Surrogate-model predictions

estimated r2SCAN+rVV10 run on SrMg(111) on Sr2Nb5O9(001) finished: ideal work of separation = 1.72 J/m2
estimated r2SCAN+rVV10 run on ZrN(100) on VRh3(110) finished: ideal work of separation = 3.5 J/m2
estimated r2SCAN+rVV10 run on TlInTe2(110) on CuInSe2(110) finished: ideal work of separation = 0.77 J/m2
estimated r2SCAN+rVV10 run on Pm-3m Ni3Si(100) on R-3m HgIn(11-20) finished: ideal work of separation = 2.78 J/m2
estimated r2SCAN+rVV10 run on Bi2OS2(001) on BaCO3(101) finished: ideal work of separation = 0.33 J/m2
estimated r2SCAN+rVV10 run on P4/mmm CuAu(001) on Imma Zn2SnO4(010) [spinel (110)] (remark: this method failed a lab check: work of separation) finished: ideal work of separation = 2.47 J/m2
estimated r2SCAN+rVV10 run on Fm-3m Ni(110) on Pm-3m Ni3Si(100) finished: ideal work of separation = 4.72 J/m2
estimated r2SCAN+rVV10 run on Pd3B(001) on CoSi(110) finished: ideal work of separation = 3.23 J/m2
estimated r2SCAN+rVV10 run on Pm-3m Ba3SnO(100) on I-4 Cu2ZnSnS4(001) (remark: this method failed a lab check: work of separation) finished: ideal work of separation = 2.34 J/m2
estimated r2SCAN+rVV10 run on YScO3(110) on Ca3Ti2O7(110) finished: ideal work of separation = 2.17 J/m2
estimated r2SCAN+rVV10 run on Pm-3m YbIn(111) on Pm-3m NbIr3(100) finished: ideal work of separation = 3.61 J/m2
estimated r2SCAN+rVV10 run on LaSe(100) on LaOS(110) (remark: this method failed a lab check: work of separation) finished: ideal work of separation = 1.56 J/m2
estimated r2SCAN+rVV10 run on P-31m Li2ZrF6(10-10) on R-3m KErTe2(10-14) finished: ideal work of separation = 0.51 J/m2
estimated r2SCAN+rVV10 run on cubic ZnS(111)B on Si(111) finished: ideal work of separation = 1.63 J/m2
estimated r2SCAN+rVV10 run on Pm(0001) on Hf(10-10) finished: ideal work of separation = 2.81 J/m2
estimated r2SCAN+rVV10 run on ScGe(010) on HfGe2(021) finished: ideal work of separation = 1.84 J/m2
estimated r2SCAN+rVV10 run on Nb5B6(010) on TiW(100) [bcc (100)] finished: ideal work of separation = 6.44 J/m2
estimated r2SCAN+rVV10 run on Mg2GeO4(110) on Ba2BiSbO6(11-20) finished: ideal work of separation = 1.56 J/m2
estimated r2SCAN+rVV10 run on SrPd2(110) on Ga4GeO8(20-1) (remark: this method failed a lab check: work of separation) finished: ideal work of separation = 1.44 J/m2
estimated r2SCAN+rVV10 run on PtSb(10-10) on Mo3Al2C(110) finished: ideal work of separation = 2.49 J/m2
estimated r2SCAN+rVV10 run on Ba(110) on PbWO4(001) (scheelite structure) (remark: this method failed a lab check: a work of adhesion's change between two substrates) finished: ideal work of separation = 1.26 J/m2
estimated r2SCAN+rVV10 run on P42/mnm CoGa3(111) on P63/mmc ZrNi3(0001) finished: ideal work of separation = 3.28 J/m2
estimated r2SCAN+rVV10 run on HfTe3(001) on SrAg5(0001) finished: ideal work of separation = 1.1 J/m2
estimated r2SCAN+rVV10 run on Ir(111)/IrO2(101) (remark: this method has passed no lab check, and failed one on pairs that react) finished: ideal work of separation = 2.78 J/m2
estimated r2SCAN+rVV10 run on I4/mmm Ba4As2O(001) on R-3m B(01-12) finished: ideal work of separation = 1.85 J/m2
estimated r2SCAN+rVV10 run on P63/mmc Tb(10-10) on Fm-3m BaS(100) (remark: this method failed a lab check: work of separation) finished: ideal work of separation = 0.73 J/m2
estimated r2SCAN+rVV10 run on RbTmO2(0001) on Al4C3(0001) finished: ideal work of separation = 0.35 J/m2
estimated r2SCAN+rVV10 run on AuSn(10-10) on PbS(111) (remark: this method failed a lab check: work of separation) finished: ideal work of separation = 0.51 J/m2
estimated r2SCAN+rVV10 run on P63/mmc Be(0001) on Pbam Pb3O4(110) (remark: this method failed a lab check: work of separation) finished: ideal work of separation = 0.88 J/m2
estimated r2SCAN+rVV10 run on Fm-3m La(111) on R-3c Al6Ge5(11-20) (remark: this method failed a lab check: work of separation) finished: ideal work of separation = 2.64 J/m2
estimated r2SCAN+rVV10 run on AgGaS2(110) on KErS2(0001) finished: ideal work of separation = 0.31 J/m2
estimated r2SCAN+rVV10 run on I4/mcm Ta2B(101) on R-3m PdCoO2(01-12) finished: ideal work of separation = 3.72 J/m2